ML-DFT (r2SCAN) predicts that InAu$_6$Co$_2$ (C2/m, monoclinic) has a plasma frequency of 4.57 eV.
ML-r2SCAN+rVV10 predicts that GeAs$_2$PAu$_2$O$_2$ (Cm, monoclinic) has a plasma frequency of 2.90 eV.